The following values are all machine-learning estimates of the named functional's results, rather than calculations or measurements. Some random noise has been added.

For the Cu/Si(111) interface with a single Te atom replacing Si (remark: an idealized interface), estimated r2SCAN gives the dopant segregation energy (positive if the dopant prefers the semiconductor interior to every interface site) as -1.3 eV.
The value we adopt for the estimated r2SCAN segregation energy (dopant energy at the best interface site minus that inside the semiconductor) of Se on the Si sublattice at the Os/Si(111) interface (remark: an idealized interface) is -2.0 eV.
Density functional theory with estimated r2SCAN puts the segregation energy per atom (most stable interface position minus a position inside the semiconductor) for YGe on Si(110) with the Bi-on-Si substitution at the interface (remark: an idealized interface) at about -1.2 eV.
Estimated r2SCAN predicts the dopant segregation energy (best interface site relative to the semiconductor interior, negative if the interface is preferred) for an interface between Hf5Ge3 (Mn5Si3 type) and Si(001) containing a substitutional Ge atom (remark: an idealized interface) to be -0.4 eV.
As for the Ni_i defect at the plane of contact between Ca5Ge3 and Si(001) (remark: an idealized interface), the energy of segregation (dopant at the optimal interface site minus dopant in the semiconductor) with estimated r2SCAN comes out at -0.9 eV.
